Estimated by a model fitted to DFT

orthorhombic TaNi3 (001) on cubic CoSi2 (111) by ML-r2SCAN+rVV10 -> work of separation 3.99 J/m²
rock salt-structured CaO (110) with an Ag (111) overlayer by ML-r2SCAN+rVV10 (remark: this method failed a lab check: a work of adhesion's change between two substrates) -> work of separation 1.21 J/m²
Fm-3m Pd(111) on F-43m BeS(100) by ML-r2SCAN+rVV10 (remark: this method failed a lab check: work of separation) -> work of separation 1.92 J/m²
cubic VN (100) on orthorhombic Zn2SnO4 (010) [spinel (110)] by ML-r2SCAN+rVV10 (remark: this method failed a lab check: work of separation) -> work of separation 2.44 J/m²
Fm-3m VN(100) on Fm-3m NdTe(100) by ML-r2SCAN+rVV10 -> work of separation 1.12 J/m²
hexagonal Mg (10-10) on orthorhombic Zr2Se (010) by ML-r2SCAN+rVV10 -> work of separation 1.69 J/m²
P21/c PrCuS2(001) on P-62m CaAgAs(10-10) by ML-r2SCAN+rVV10 -> work of separation 1.18 J/m²
cubic LaRh2 (110) on tetragonal NbPd3 (112) by ML-r2SCAN+rVV10 -> work of separation 3.39 J/m²
I4/mmm TiGa3(001) on I41/amd BaCu2O2(001) by ML-r2SCAN+rVV10 (remark: this method failed a lab check: work of separation) -> work of separation 1.72 J/m²
Cmcm Zr3AlN(001) on Immm CsS(011) by ML-r2SCAN+rVV10 (remark: this method failed a lab check: work of separation) -> work of separation 2.12 J/m²
I4/mcm Mo5Ge3(110) on P63/mmc Dy(0001) by ML-r2SCAN+rVV10 -> work of separation 3.43 J/m²
P4/mmm FePt(100) on P-62m Pt2Ge(11-21) by ML-r2SCAN+rVV10 -> work of separation 3.52 J/m²